Neural-network predictions for possibly hypothetical materials:

- K$_{3}$RbZrSe$_{2}$S$_{3}$ (No. 15): ML-HSE06 hybrid DFT estimated band gap 2.4 eV
- β-Al$_{1.5}$In$_{0.25}$Ga$_{0.25}$O$_{3}$/β-(Al$_{0.625}$Ga$_{0.375}$)$_{2}$O$_{3}$ heterojunction on β-Al$_{0.5}$In$_{0.25}$Ga$_{1.25}$O$_{3}$(001): an ML model of a dielectric-dependent hybrid + spin-orbit coupling (remark: this method failed a lab check) electron barrier from the first layer into the second 0.2 eV
- TiS$_{3}$ monolayer on a Cd(10$\bar{1}$0) electrode: ML-r2SCAN+rVV10 unrelaxed work of separation 0.5 J/m²
- amorphous Si$_{80}$Se$_{20}$ (at.%): ML-r2SCAN+rVV10 (remark: a learned potential made the glass) formation energy 0.0 eV/atom
- Si5Ge2Br2N3F3 (Pnnm): ML-optB86b-vdW formation energy -1.3 eV/atom
- Gd2Sn2O7 (Fd-3m): ML-r2SCAN meta-GGA shear modulus 101 GPa
- InGaP (43.75% In)/GaP heterojunction on GaAs(001): ML-HSE06 + spin-orbit coupling (remark: this method failed a lab check) electron barrier from the first layer into the second -0.2 eV
- Sr$_{2}$GeS$_{4}$ (No. 62): ML-r2SCAN and r2SCAN+rVV10 static dielectric constant 8
- SrFe4O8 (P-1), (110) surface, from the bulk band edges: ML-HSE06 hybrid DFT ionization potential 6.2 eV
- Cs4Tc6Se13 (C2/c): ML-r2SCAN+rVV10 electron effective mass 4 m_e
- Na(110) on MoC(10$\bar{1}$0): ML-r2SCAN+rVV10 (remark: this method failed a lab check) work of separation 1.6 J/m²
- Rh$_{2}$P deposited on diamond(100): ML-r2SCAN meta-GGA interface energy 4.4 J/m²
- Cs2NbCl6 (Fm-3m): ML-r2SCAN+rVV10 estimated band gap 0.3 eV
- In0.1875Ga0.8125As0.5625P0.4375/In0.375Al0.625As on InP(001): ML-HSE06 + spin-orbit coupling (remark: this method failed a lab check) hole barrier from the first layer into the second 0.3 eV
- Cs$_{3}$KCu$_{4}$Cl$_{10}$ (No. 46): ML-r2SCAN+U+rVV10 formation energy -1.4 eV/atom
- amorphous Sn43W38In19 oxide: ML-r2SCAN+rVV10 (remark: a learned potential made the glass) Young's modulus 78 GPa